Machine-learning estimates, not calculations

[ML-DFT-HSE06] c-silicon, gold–nickel complex (Au_Si–Ni_i): binding energy of the complex (> 0 is attractive) for E_F at the CBM = 0.71 eV
[ML-DFT-HSE06] 4H-SiC, Be on Si's site next to Mn on C's site: binding energy of the complex (> 0 is attractive) for Be_Si^- + Mn_C^2+ -> (Be_Si-Mn_C)^+ = 3.78 eV